Estimates, from a fitted model

# ML-estimated fundamental gap [eV]; ML-estimated bulk modulus K [GPa]; ML-estimated thermal conductivity [W/mK]
Sn1.84Pb0.16S3, 1.10 32.3 1.1
AlTaLa2O7, 4.48 155 1.7
ZnTe0.96Ni0.04, 2.11 49.1 7.4
YbRbTe2, 1.65 31.8 1.2
SnSmRbSe4, 1.89 21.6 0.79
Sb0.6P0.4, 0.82 41.5 7.8
AgInSe1.9S0.1, 1.31 44.9 0.66
LiSiB5.52Mg0.48, 2.12 136 16
YAgI4, 3.11 16.6 0.49
Sb0.34Bi0.66SeI, 1.36 23.0 0.60
MgGeS3, 2.96 48.0 2.4
AgH4IO2, 3.69 19.7 0.8
FeTi3Cs3P3O16, 2.23 86 1.7
BeAg2GeS4, 2.89 72 0.8
ZnMg2Si2O7, 6.83 115 3.7
VZn2FeO6, 2.02 122 3.0